## MoO3 (C2, No. 5), (001)-oriented surface
ML-r²SCAN results
surface energy σ: 0.3 J m⁻²